According to ML-r²SCAN, InZrO₂N (P3̄m1) has a cohesive energy of 5.83 eV/atom.
According to ML-r²SCAN, CeRuH₅ (Immm) has a spin polarisation of current of -14 %.
At the ML-r2SCAN+rVV10 with HSE06 band edges level, an Al interstitial (Alᵢ) in AlN (P6₃/mmc) (in the growth that favours it most) (remark: further charges may be stable) shows a formation energy with Fermi level at valence band top (charge -1) of 12.94 eV.
According to ML-r²SCAN, MgBe₃WN₄ (R3m) has a predicted least direct gap of 2.12 eV.
At the ML-r2SCAN+rVV10 level, Mg₂AsSe₂ (R3̄m) shows a permittivity at 633 nm (ε2) of 2.8.
At the ML-r2SCAN shifted to the HSE06 gap level, Na₂(OH)₃Br (Pnma) shows an efficiency of an ideal solar cell 0.5 μm thick by direct absorption of 0.0 %.
According to ML-r²SCAN, Ba₄TiV₃O₁₂ (P4/mmm) has a density of 6.24 g/cm³.
At the ML-r²SCAN level, Y₂MoMn (P4mm) shows an interband ε2 (0.5 eV) of 53.
According to ML-r²SCAN, amorphous Ga83Co17 (remark: a learned potential made the glass) has a mean coordination of 9.0.
At the ML-r2SCAN+U level, Cs₂PbMn₃F₁₂ (Imm2) shows an elastic constant (C66) of 19.8 GPa.
At the ML-r2SCAN+rVV10 level, Cs2GdPoI2Cl7 (Pm) shows a predicted least direct gap with spin-orbit coupling of 1.97 eV.
At the ML-r²SCAN level, La₂Y₅Hf₂Al₂Cu₂ (R3m) shows a unscreened plasma energy of free electrons of 2.07 eV.